NiSi$_{3}$/ZrO$_{2}$ interface | ML-r2SCAN (remark: a learned potential made the glass; this method failed a lab check) | WF_eff: 3.9 eV
Ti$_{3}$W/ZrO$_{2}$ interface | ML-r2SCAN (remark: a learned potential made the glass; this method failed a lab check) | WF_eff: 3.8 eV